Output of a DFT surrogate (not simulated directly)

ML-r2SCAN+rVV10 predicts that ErCs<sub>3</sub>P<sub>2</sub>S<sub>8</sub> (space group P2<sub>1</sub>, no. 4) (remark: without LO-TO splitting) has a maximum zone-center phonon frequency (no LO-TO splitting) of 612 cm-1.

ML-r2SCAN with HSE06 band edges predicts that P on As's site in AuGeAs (space group C2) (remark: further charges may be stable) has an ε(0/1-) − E<sub>v</sub> of 0.7 eV.

ML-r2SCAN with hybrid band edges gives amorphous Y0.6Ca0.4O1.3 on GaN (remark: a learned potential made the glass; this method failed a lab check) an electron barrier height of 1.3 eV.

ML-HSE06 predicts that interstitial H (H<sub>i</sub>) in PtS (space group P4<sub>2</sub>/mmc, no. 131) (remark: further charges may be stable) has an ε(1+/0) − E<sub>v</sub> of 1.6 eV.

ML-r2SCAN+rVV10 predicts that amorphous Nb67Si27Ta6 oxynitride with 39% N (remark: a learned potential made the glass) has a formation energy relative to the pure elements of -2.2 eV atom⁻¹.

ML-r2SCAN+rVV10 on a learned potential's paths gives Rb migration by the vacancy mechanism in Rb3TaS4 (space group I-43m) (charge: 1, path: the easiest) an activation barrier for hopping of 0.4 eV.

ML-r2SCAN+rVV10 predicts that amorphous Sb33As16Te51 (remark: a learned potential made the glass) has a density ρ of 5.8 g/cm^3.

ML-r2SCAN gives amorphous Fe<sub>41</sub>Al<sub>30</sub>Co<sub>17</sub>Ta<sub>12</sub> (remark: a learned potential made the glass; the modulus is about 15% above a fully relaxed glass's) a tensile modulus of 146 GPa.